Estimates, from a fitted model

# ML-estimated band gap [eV]; ML-estimated Debye temperature [kelvins]; ML-estimated shear modulus [GPa]; ML-estimated static dielectric constant ε_s
NaS6BiP2 2.00 218 13.4 18
Ga0.815Cu0.836Ag0.044Ge0.17Se2 1.52 256 27.6 11
Rb1.56Ni3.39Ti4.61O16 1.75 469 55 19
Ba3YBiS6 1.86 235 26.2 27
Cd0.2Ga0.43Sb0.8Te0.57 0.72 196 19.7 20
O2AsSe 3.07 200 10.5 9
Pr0.08La0.92H3 1.94 386 42.1 25
LiZrAg9Se7 0.99 163 14.8 17